Machine-learned estimates follow: all values approximate what the named method would give, and none is a calculation or measurement. Some random noise has been added.

For a system consisting of Mg(0001) on B-terminated ScB2(11-21) with 4.8 atoms/nm² of H where the two meet (remark: this method has passed no lab check, and failed one on pairs that react), the ML-estimated r2SCAN+rVV10 work of separation is about 1.9 J m-2.
The work of separation for Pd(001) on MgO(110) with C at a dose of 1.0e15 cm^-2 where the two meet (remark: this method failed a lab check: a work of adhesion's change between two substrates), according to ML-estimated r2SCAN+rVV10, is 1.7 J m-2.
Question: For the Nb(110)/HfN(110) interface with 4.6e14 atoms/cm² of Cr (remark: not checked against measurements), what is the relaxed work of separation (cost per unit area of detaching the film, with the impurity on the more favourable face) in ML-estimated DFT (r2SCAN)? Answer: 3.82 J m-2.
At the ML-estimated r2SCAN+rVV10 level, the relaxed separation work (lower of the values for leaving the impurity on the film or on the substrate) for the Pt(001)/Li2O(110) boundary decorated with O at an areal density of 3.4 nm^-2 (remark: this method failed a lab check: a work of adhesion's change between two substrates) is 1.7 J m-2.
Evaluating the relaxed work of separation (impurity left on the energetically preferred surface) for a layer of Mg(0001) on a substrate of Ti-terminated Ti2AlN(0001) with 2.0e14 N atoms per square centimetre sandwiched between them (remark: not checked against measurements) with ML-estimated DFT (r2SCAN) gives 2.4 J m-2.
In the ML-estimated r2SCAN+rVV10 description of the Ag(111)-on-PdCoO2(01-12) interface carrying 2.3e14 Si atoms per square centimetre (remark: this method has passed no lab check, and failed one on pairs that react), the relaxed work of separation (cost per unit area of detaching the film, with the impurity on the more favourable face) is about 1.7 J m-2.
When Zn(0001) bonded to C-terminated WC(0001) with 0.56 ML of N in between (remark: not checked against measurements) is treated with ML-estimated DFT (r2SCAN), the work of adhesion (energy per area to part the interface into relaxed surfaces, leaving the impurity where the energy is lower) is 1.4 J m-2.
Property: separation energy per unit area (after relaxation, impurity kept on the side that minimizes the energy); system: Au(001)/NaF(001) with 1.2e15 atoms/cm² of O between film and substrate (remark: not checked against measurements); ML-estimated DFT (r2SCAN) value: 0.09 J m-2.
Using ML-estimated DFT (r2SCAN), we find that the film-substrate work of separation (including relaxation, with the impurity remaining on the surface where it is more stable) for an interface holding a sheet density of 1.3e15 Cl atoms per cm² between Ni(111) and Hf-terminated SrHfO3(010) (remark: not checked against measurements) is about 0.45 J m-2.
The ML-estimated r2SCAN+rVV10 relaxed interfacial work of separation for Sb(0001) on B-terminated ZrB2(0001) with an amount of F equivalent to 1.29 ML where the two meet (remark: this method has passed no lab check, and failed one on pairs that react) is 1.0 J m-2.
Within ML-estimated DFT (r2SCAN), the work of separation (relaxed, with the impurity staying on whichever surface gives the lower energy) for an interface holding F at 5.6 atoms per nm² between Sn(100) and Ta2O5(100) (remark: not checked against measurements) comes to about 0.9 J m-2.
Method: ML-estimated DFT (r2SCAN); property: work of separation after relaxation; structure: B-terminated ZrB2(0001) covered first with N at a dose of 1.0e15 cm^-2 and then with NiAl(110) (remark: not checked against measurements); value: 1.1 J m-2.
The separation energy per unit area (after relaxation, impurity kept on the side that minimizes the energy) for an interface holding Cl at a dose of 1.2e15 cm^-2 between Rh(001) and tetragonal zirconia-type HfO2(101) (remark: this method failed a lab check: a work of adhesion's change between two substrates), according to ML-estimated r2SCAN+rVV10, is 0.29 J m-2.
What does ML-estimated DFT (r2SCAN) give for the relaxed separation work of the interface between V(110) and TeO2(101) containing Mg at 0.64 monolayer coverage (remark: not checked against measurements)? 2.26 J m-2.
